Machine-learning estimates for known or invented materials (not first-principles results)

Ba3NaGdW2O16 (I-4) by ML-r2SCANh => ε<sub>inf</sub> 3.08